orthorhombic CaPdGe2 in Cmcm, orthorhombic
functional: ML-r²SCAN
remark: without LO-TO splitting
highest zone-center phonon frequency: 245 cm-1